strontium zinc iodide (Sr2ZnI6) (P-31m); ML-DFT-r2SCAN; formation energy: -1.45 eV/atom
barium palladium antimonide (BaPdSb3) (I2_12_12_1), (001) face; ML-DFT-r2SCAN; surface energy: 0.45 J/m2
ScAu on c-BN(001); ML-r2SCAN with HSE06 band edges (remark: this method failed a lab check); electron barrier: 3.22 eV
Sn2K6C3O2F11 (P2_1); ML-DFT-r2SCAN; formation energy: -2.40 eV/atom
Pd(001)/BeO(11−20) interface; ML-r2SCAN+rVV10 with HSE06 band edges; electron barrier: 5.65 eV
ZnBaSbTe4 (C2); ML-DFT-r2SCAN; shear modulus: 10.0 GPa
gallium aluminum arsenide (Ga7AlAs8) (F-43m), Mg substituting for Al (Mg(Al)); ML-r2SCAN with HSE06 band edges (remark: further charges may be stable); transition level above valence band (0/-1): 0.03 eV
Ni3Si on ZnO(10-10); ML-DFT-r2SCAN; interface energy: 1.56 J/m²
I4/mmm TiGa3(101) on P4/nmm BaHfN2(001); ML-r2SCAN+rVV10 (remark: this method failed a lab check); work of separation: 1.40 J/m²
lanthanum vanadium zinc silicide (LaV4Zn2Si3) (P-3m1), vacancy-mediated Si self-diffusion, path: the easiest; ML-r2SCAN on a learned potential's paths; migration barrier: 1.60 eV
potassium molybdenum fluoride (K2MoF6) (P4_2/mnm); ML-r2SCAN+U; predicted band gap: 2.04 eV
RaCoGe2O6F (R-3m); ML-r2SCAN+U (remark: without LO-TO splitting); highest zone-center phonon frequency: 824 cm-1
NbBi3O5Cl4 (P2_1/m); ML-r2SCAN+rVV10; predicted band gap: 2.34 eV
glassy (SiO2)0.857(Y2O3)0.143; ML-DFT-r2SCAN (remark: a learned potential made the glass); predicted gap with tail states: 4.77 eV
K2CsBP2 (C2/c), (10-3) face, from the bulk band edges; ML-r2SCAN+rVV10; ionization energy: 2.94 eV
silver gallium telluride (AgGa3Te4) (P-1), neutral missing Ga atom (V(Ga)), gallium-rich environment; ML-r2SCAN+rVV10; formation energy: 1.17 eV
TiFeSmCaO6 (Pc); ML-r2SCAN+U and HSE06; static dielectric constant: 39.2
Pb9O4Br10 (P4/n), (001) face, from the bulk band edges; ML-DFT-HSE06; ionization energy: 7.11 eV
strontium zinc palladium phosphide (SrZnPdP2) (P2_1/m); ML-DFT-r2SCAN; phonon-limited resistivity at 300 K: 48 μΩ cm
barium iridium oxide (Ba4IrO6) (R-3c), Ir/Ba site exchange, charge: 0; ML-DFT-r2SCAN; energy to exchange two nearby atoms: 3.32 eV
strontium palladium germanide (SrPdGe2) (P4/nmm); ML-DFT-r2SCAN; predicted band gap: 0.00 eV
Ca2SiO4 (Pbam); ML-HSE06 with spin-orbit coupling where it matters, over all directions; mean electron effective mass: 0.52 m_e
Pm-3m CoGa(110) on R-3 MgPSe3(0001); ML-r2SCAN+rVV10 with HSE06 band edges (remark: this method failed a lab check); electron barrier: 1.29 eV
ZnGeBr2Cl2 (Cc); ML-HSE06+D3; predicted band gap: 4.16 eV